Provenance: each value below was estimated by a machine-learned model emulating the named method, and none was calculated or measured. Some random noise has been added.

Within the ML-predicted DFT-r2SCAN approximation, the segregation energy (dopant energy at the best interface site minus that inside the semiconductor) for Sc at an interstitial site at the junction of Hf and Si(110) (remark: an idealized interface) takes the value -2.3 eV.
The predicted complex binding energy (neutral pair from neutral constituents, energy cost of separating the pair) for Hf on Si's site next to interstitial C in zinc-blende SiGe (F-43m, an ordered alloy), using ML-predicted DFT-HSE06, is 1.95 eV.
We report the ML-predicted DFT-HSE06 complex binding energy (sum of the two neutral formation energies minus that of the neutral pair) for a defect pair in single-layer MoS2 with a single Zn atom replacing Mo next to O at a site normally held by S as 0.9 eV.
The short answer is that the ML-predicted DFT-r2SCAN interfacial segregation energy (energy at the preferred interface site, taking the semiconductor interior as zero) for a-Y0.9Hf0.1O1.55 on SiGe3(001) with substitutional Be on the Si site at the interface (remark: an idealized interface; a learned potential made the glass) is -0.87 eV.
For reference, the ML-predicted DFT-HSE06 pair binding energy for neutral defects (energy released on pairing) for Si-site Co next to interstitial Li in zinc blende SiGe (ordered alloy phase) is 1.5 eV.
The relaxed film-substrate work of separation for Al(111) on TiSi2(010) (C49 type) with Al at 0.56 monolayer coverage where the two meet (remark: not checked against measurements), according to ML-predicted DFT-r2SCAN, is about 1.6 J/m².
Based on ML-predicted DFT-HSE06, the binding energy E_b for neutral pair from neutral constituents (positive means attraction) for Zn_i-C_i in cubic CaF2 is estimated at about 4.6 eV.
When a nearest-neighbor Fe_Ga–Ge_Ga pair in alpha-gallium nitride is treated with ML-predicted DFT-HSE06, the complex binding energy for neutral pair from neutral constituents (> 0 is attractive) is 0.87 eV.
